Rough figures, taken from calculations and perturbed at random

HfO2 in Pca21, single Zr atom replacing Hf immediately neighbouring the V_Hf defect by approximate HSE06 (remark: Zr_Hf–v_Hf(0) has rearranged away from the named sites; the host may rearrange around Zr_Hf–v_Hf(0); Zr_Hf–v_Hf can rearrange into a lower defect; v_Hf(0) can rearrange into a lower defect; the host may rearrange around v_Hf(0); v_Hf can rearrange into a lower defect) => fixed-charge binding energy (q = 0) 0.13 eV
monoclinic ZrO2 in P21/c, first-neighbour pair formed by the Ge-on-Zr substitution and substitutional C on the O site by approximate HSE06 => binding energy of the pair in charge state -2 1.7 eV
diamond cubic Si in Fd-3m, Zn on the Si sublattice adjacent to a single O interstitial by approximate HSE06 => binding energy (attraction positive) for Zn_Si(-1) + O_i(0) → Zn_Si–O_i(-1) 0.44 eV
α-quartz SiO2 in P3221, F_O-V_O pair by approximate HSE06 => complex binding energy, F_O(+1) + v_O(0) → F_O–v_O(+1) 0.5 eV
α-Al2O3 in R-3c, Cl substituting for O in the first coordination shell of Zr at a site normally held by Al by approximate HSE06 (remark: Cl_O–Zr_Al(-1) has rearranged away from the named sites; the host may rearrange around Cl_O–Zr_Al(-1)) => binding energy (positive if they attract) (Cl_O(+1) + Zr_Al(-1) + e⁻ → Cl_O–Zr_Al(-1)) 1.62 eV
diamond-cubic Ge in Fd-3m, nearest-neighbour pair of the Sb-on-Ge substitution and the V_Ge defect by approximate HSE06 => Fermi-level-dependent binding energy at the conduction band's bottom 1.61 eV
zinc-blende GaAs, B occupying one Ga site in the first coordination shell of substitutional Sn on the Ga site by approximate HSE06 => complex binding energy with E_F at mid-gap -0.19 eV